Estimated by a model fitted to DFT

With ML-HSE06, we obtain for the Mn–Ni complex (Mn$_{Al}$–Ni$_{i}$) in wurtzite AlN a pair binding energy (positive = bound) for Mn$_{Al}$[-1] + Ni$_{i}$[+1] ⇌ (Mn$_{Al}$-Ni$_{i}$)[0] of 1.3 eV. Calculations on the Al–Na complex (AlSi–NaSi) in zircon-type HfSiO$_{4}$ with ML-HSE06 yield a pair binding energy (positive = bound) for Al$_{Si}$[-1] + Na$_{Si}$[-2] ⇌ (Al$_{Si}$-Na$_{Si}$)[-3] of -0.38 eV. With ML-HSE06, we obtain for the C–Li complex (C$_{Si}$–Li$_{i}$) in α-quartz SiO$_{2}$ a pair binding energy (positive = bound) for E$_{F}$ = E$_{v}$ + E$_{g}$/2 of 0.23 eV. With estimated HSE06, we obtain for substitutional manganese adjacent to substitutional germanium in cubic diamond (C) a pair binding energy (positive = bound) for Ge$_{C}$[0] + Mn$_{C}$[-1] ⇌ (Ge$_{C}$-Mn$_{C}$)[-1] of -0.36 eV. With ML-predicted HSE06, we obtain for the Cl–Ti complex (ClO–TiIn) in bixbyite In$_{2}$O$_{3}$ in Ia$\bar{3}$, #206 a pair binding energy (positive = bound) for Cl$_{O}$[+1] + Ti$_{In}$[+1] ⇌ (Cl$_{O}$-Ti$_{In}$)[+2] of -0.38 eV. With ML-predicted HSE06, we obtain for the B–Y complex (BHf–YHf) in monoclinic HfO$_{2}$ a pair binding energy (positive = bound) for B$_{Hf}$[+1] + Y$_{Hf}$[-1] ⇌ (B$_{Hf}$-Y$_{Hf}$)[0] of 1.45 eV. Calculations on the W–N complex (W$_{Zr}$–N$_{i}$) in HfZrO$_{4}$ in Pc, #7 (alloy in an ordered configuration) with ML-predicted HSE06 yield a pair binding energy (positive = bound) for W$_{Zr}$[-3] + N$_{i}$[-1] ⇌ (W$_{Zr}$-N$_{i}$)[-4] of 0.13 eV. With ML-HSE06, we obtain for the P–Mn complex (P$_{Al}$–Mn$_{i}$) in α-Al$_{2}$O$_{3}$ a pair binding energy (positive = bound) for P$_{Al}$[-2] + Mn$_{i}$[0] ⇌ (P$_{Al}$-Mn$_{i}$)[-2] of 2.43 eV. With ML-predicted HSE06, we obtain for the Mg–Se complex (MgC–SeC) in 4H-SiC a pair binding energy (positive = bound) for Mg$_{C}$[0] + Se$_{C}$[+2] ⇌ (Mg$_{C}$-Se$_{C}$)[+2] of 0.73 eV. With ML-estimated HSE06, we obtain for the Mn–Ta complex (MnSi–TaSi) in β-Si$_{3}$N$_{4}$ in P6$_{3}$/m, #176 a pair binding energy (positive = bound) for Mn$_{Si}$[-2] + Ta$_{Si}$[-1] ⇌ (Mn$_{Si}$-Ta$_{Si}$)[-3] of -0.14 eV. With ML-HSE06, we obtain for In on Si's site next to interstitial Be in diamond cubic Si in Fd-3m a pair binding energy (positive = bound) for neutral pair from neutral constituents of 1.08 eV. With estimated HSE06, we obtain for Te on O's site next to interstitial Cl in tetragonal SrTiO3 in I4/mcm a pair binding energy (positive = bound) for Te$_{O}$[0] + Cl$_{i}$[-1] ⇌ (Te$_{O}$-Cl$_{i}$)[-1] of 0.22 eV. Calculations on Te on O's site next to interstitial Be in cubic Y2O3 in Ia-3 with ML-estimated HSE06 yield a pair binding energy (positive = bound) for Te$_{O}$[+2] + Be$_{i}$[+2] ⇌ (Te$_{O}$-Be$_{i}$)[+4] of -0.72 eV. With ML-predicted HSE06, we obtain for Hf on Ga's site next to Se on As's site in zinc-blende GaAs in F-43m a pair binding energy (positive = bound) for neutral pair from neutral constituents of 0.14 eV. With ML-estimated HSE06, we obtain for the P–S complex (PO–SO) in B4 ZnO a pair binding energy (positive = bound) for p-type limit, E$_{F}$ = E$_{v}$ of 0.7 eV. Calculations on the Si–Sn complex (SiO–SnZr) in monoclinic ZrO$_{2}$ in P2$_{1}$/c, #14 with ML-estimated HSE06 yield a pair binding energy (positive = bound) for Si$_{O}$[+4] + Sn$_{Zr}$[0] ⇌ (Si$_{O}$-Sn$_{Zr}$)[+4] of 1.2 eV.